Values estimated by a neural network for real and hypothetical materials (not simulated directly).

We ran ML-r²SCAN with HSE06 band edges on F<sub>O</sub> in Li<sub>2</sub>Mg<sub>2</sub>(MoO<sub>4</sub>)<sub>3</sub> (Pbcn) (remark: further charges may be stable) and found that its (0/-) thermodynamic transition level above the valence band edge is 5.3 eV.